Crystal	Space group	Functional	Remark	Predicted least direct gap [eV]
terbium oxide chloride	Pmmn, orthorhombic	ML-HSE06	4f levels left out	6.39
Rb2HfBr4F2	I4/mmm, tetragonal	ML-HSE06	-	4.68
La4Ti3TeO15	R-3, rhombohedral	ML-HSE06	-	4.57
BeSc2Se4	C2/c, monoclinic	ML-HSE06+D3	-	1.78
In2ZrBr4Cl2	C2/m	ML-HSE06+D3	-	3.19
Ba2PoSnO6	R-3m, rhombohedral	ML-HSE06	-	3.32
NaLi2TlZn4Ni2S8	P-3m1, trigonal	ML-HSE06	-	1.96
RbPbNb3WO12	R3m, rhombohedral	ML-r2SCAN	-	2.98
Sr6ZrGa2S11	Fm-3m, cubic	ML-r2SCAN	-	1.58
Co2TeO6	Pbcm, orthorhombic	ML-r2SCAN+U	-	1.46
Al2SiO5	C2/c, monoclinic	ML-r2SCAN0	-	9.06
KRbCoPd2F10	Pnma, orthorhombic	ML-HSE06	-	1.88
RbAlSe2	Fddd, orthorhombic	ML-HSE06	-	3.80
Cs2SrTa2O7	Cccm, orthorhombic	ML-HSE06	-	3.86
Ba2CrMo2O11	Pmma, orthorhombic	ML-PBEsol	-	2.03
ordered CaMg0.75Cd0.25Sn2S4	P1, triclinic	ML-GW (G₀W₀@r2SCAN)	-	1.89
GaCrSe3	P21/m, monoclinic	ML-r2SCAN+rVV10	-	1.04
Fe2NiMo3O13	P21	ML-r2SCAN+U	-	2.61
Ca8As2S5	Cmc21, orthorhombic	ML-HSE06+D3	-	1.81
Mg2SiTe4	I-4, tetragonal	ML-r2SCAN	-	1.91
Mg2BeZnNi2O6	P-1	ML-r2SCAN+U	-	3.54
CoScF6	R-3	ML-r2SCAN+U	-	2.94
FrSrScF6	Imma, orthorhombic	ML-HSE06	-	8.48
MgZrSe3	Imma	ML-HSE06	-	1.27
YGaSe3	Pnma, orthorhombic	ML-HSE06	-	2.11
Gd3Ti2Al3InN7O4	C2/c, monoclinic	ML-HSE06	-	2.75
Hf2SeO6	P312	ML-HSE06	-	4.46
ZnMg2S3	Fdd2, orthorhombic	ML-r2SCAN	-	3.58
CsGaCuCl6	C2	ML-HSE06	-	3.20
IO3Br	P212121	ML-HSE06+D3	-	3.55
Ba2PrBiTe9	Pm, monoclinic	ML-HSE06	4f levels left out	0.92
ordered Rb0.5Li0.5NO3	I-42d, tetragonal	ML-HSE06	-	5.59